# Surrogate-model predictions for materials that may not exist

Crystal & Symmetry & System & Method & Defect formation enthalpy ΔHf [eV] \\
\hline
UW2Zr & R-3m & neutral W vacancy defect, in the tungsten-rich limit & ML-LDA & 2.85 \\
LiSc2O3 & C2/m & neutral O vacancy, O-rich & ML-r²SCAN & 6.92 \\
Ta29PN50 & Cm & neutral N vacancy, N-rich & ML-r²SCAN & 0.78 \\
CuSbSe & Pnma & neutral Se vacancy defect, in the selenium-rich limit & ML-r²SCAN & 1.95 \\
CuSb4 & C2/c & neutral Cu vacancy defect, in the copper-rich limit & ML-r²SCAN & 0.42 \\
Sr2MnTiO6 & P21/c & neutral O vacancy, O-rich & ML-r²SCAN & 3.21 \\
Ca19NSc4Y8Zn7 & Immm & neutral Y vacancy defect, in the yttrium-rich limit & ML-r²SCAN & 1.27 \\
ErPt3W2 & Pmmn & neutral Er vacancy defect, in the erbium-rich limit & ML-r²SCAN & 4.39 \\
ErLaS3 & P2_1/m & neutral S vacancy defect, in the sulfur-rich limit & ML-r²SCAN+rVV10 & 3.47 \\
O7Rb2Se2 & C2/c & neutral Se vacancy defect, in the selenium-rich limit & ML-r²SCAN & 4.66 \\
Ge3S12Sc10Te3Y6 & P-1 & neutral S vacancy defect, in the sulfur-rich limit & ML-r²SCAN & 4.77 \\
O6PbSrTaY & P1 & neutral O vacancy defect, in the oxygen-rich limit & ML-r²SCAN & 5.77 \\
Al2Zn15AgOs9 & P-4n2 & neutral Os vacancy, Os-rich & ML-r²SCAN & 0.45 \\
CCo6Mo6 & Fd-3m & neutral C vacancy defect, in the carbon-rich limit & ML-r²SCAN & 1.71 \\
In3SbTe2 (indium antimony telluride) & R-3m & neutral In vacancy defect, in the indium-rich limit & ML-r²SCAN+rVV10 & 0.63 \\
Bi8N3NbO3 & C2/m & neutral N vacancy defect, in the nitrogen-rich limit & ML-r²SCAN & 1.18 \\